# Approximate values from a learned model for materials that may not exist (not calculations)

Sn2La2Sr(110) slab in I4/mmm / an ML model of the study of adsorption in HSE06+D4 (starting from r2SCAN's structures) / E_ads(S) from HSE06+D4 -3.04 eV
Pd(001) on LiCl(110) (rock salt structure) / ML-r2SCAN+rVV10 with HSE06 band edges / Schottky barrier to the conduction band 4.14 eV
Al2AuCr in Cmmm / ML-r2SCAN meta-GGA / bulk resistivity at room temperature 20.1 μΩ-cm
GaAgBa2O3Se in P4/nmm / ML-r2SCAN meta-GGA / valence-band hole effective mass 0.83 m_e
Mg2Ti5Au in Immm / ML-r2SCAN meta-GGA / Drude plasma frequency 2.44 eV
W3Nb5LaCs4O25 in P312, neutral O-site vacancy (VO), O-rich conditions / ML-HSE06 hybrid DFT / defect formation energy 4.51 eV
V2MnBaTl2O8 in P-3 / ML-r2SCAN+U / valence-band hole effective mass 6.5 m_e
holmium monoarsenide in Fm-3m / ML-GGA-PBEsol / bulk resistivity at room temperature 23.7 μΩ-cm
Na2Te in Fm-3m / ML-r2SCAN meta-GGA / bulk modulus B 20.7 GPa
Cu3Ir/a-ZrO2 interface / ML-r2SCAN meta-GGA (remark: a learned potential made the glass) / W_sep (unrelaxed) 1.45 J/m²
monolayer MoS2 on Ti3C2Cl2 / ML-r2SCAN+rVV10 with HSE06 band edges (remark: this method failed a lab check) / Schottky barrier to the conduction band 0.47 eV
NaxAg1−xNbO3 (x = 0.5)/SrSnO3 interface, coherently strained to (001)-oriented NdGaO3 / an ML model of a dielectric-dependent hybrid with spin–orbit coupling (remark: this method failed a lab check) / conduction-band edge of SrSnO3 above that of Na0.5Ag0.5NbO3 0.96 eV
Nb3Ge on CdTe(001) / ML-r2SCAN meta-GGA / interfacial energy 0.71 J/m²
ordered Ba0.5Ca0.5F2(100) slab in Cmcm, from the bulk band edges / ML-r2SCAN meta-GGA / IP 7.11 eV
As2O5(101)/TaGe2(0001) stack / ML-r2SCAN+rVV10 (remark: this method failed a lab check) / work per unit area to separate the interface into two free surfaces 2.20 J/m²
Cs11BaAu2I11 in P2 / ML-HSE06 hybrid DFT / predicted band gap 3.88 eV
amorphous Si47H53 at 1.848 g/cm³ / ML-r2SCAN+rVV10 (remark: a learned potential made the glass) / modulus of elasticity in tension 50.3 GPa
Sr2CaIn2P4 in C2/m, (010) surface, from the bulk band edges / ML-r2SCAN+rVV10 / IP 3.83 eV
Fm-3m Cu(111) on R-3m SrZrN2(10-14) / ML-r2SCAN+rVV10 with HSE06 band edges (remark: this method failed a lab check) / Schottky barrier to the conduction band -0.01 eV
In2NbMn4Ti4Zr in R3m / ML-r2SCAN meta-GGA / bulk resistivity at room temperature 86 μΩ-cm
C7H13NO8 in P21, interstitial N, in the growth that favours it most / ML-r2SCAN with HSE06 band edges (remark: further charges may be stable) / E_form (EF at midgap) 3.32 eV
AlZnAgO3 in P21, neutral Al-site vacancy (VAl), Al-rich conditions / ML-r2SCAN meta-GGA / defect formation energy 11.10 eV
InxAl1−xAs (x = 0.6875)/In0.25Ga0.75As0.25Sb0.75 interface, coherently strained to (001)-oriented InP / ML-HSE06 with spin–orbit coupling (remark: this method failed a lab check) / valence-band edge of In0.6875Al0.3125As above that of In0.25Ga0.75As0.25Sb0.75 -0.86 eV
AlBaNaS3 in Pnma, neutral S-site vacancy (VS), S-rich conditions / ML-r2SCAN meta-GGA / defect formation energy 3.87 eV
ordered Na2Ta0.125Nb0.875Se3 in C2/m / ML-r2SCAN+rVV10 / average lattice thermal conductivity κL at room temperature without isotope scattering (Boltzmann transport equation, r2SCAN) 1.03 W/m-K
PbSn0.5Ti0.5O3/LaScO3 on KTaO3(001) / an ML model of a dielectric-dependent hybrid with spin–orbit coupling (remark: this method failed a lab check) / valence-band edge of PbSn0.5Ti0.5O3 above that of LaScO3 0.78 eV
Th15In2Fe3AsSe15 in P2/c / ML-HSE06 hybrid DFT / predicted band gap 0.00 eV
Ca(001)/scheelite-structured BaWO4(001) / ML-r2SCAN+rVV10 (remark: this method failed a lab check) / reversible work per unit area to separate the interface into two free surfaces 0.81 J/m²
NbPd3 on 4H-SiC(0001) / ML-r2SCAN with HSE06 band edges (remark: this method failed a lab check) / Schottky barrier to the conduction band 1.64 eV
Na2Ti2Se5 in Cc / ML-r2SCAN+rVV10 / formation energy per atom -1.32 eV per atom
CaAl2B2O7 in Cmcm, (001) surface / ML-r2SCAN meta-GGA / γ_surf 1.13 J/m²
HfTlKTe3 in P21/m / ML-r2SCAN+rVV10 / valence-band hole effective mass 0.52 m_e